Machine-learning estimates, not calculations

We ran ML-predicted r2SCAN+rVV10 on P63/mmc V2GaC(0001) on Im-3m Li(100) and found that its ideal work of separation (W_sep) is 2.07 J/m2.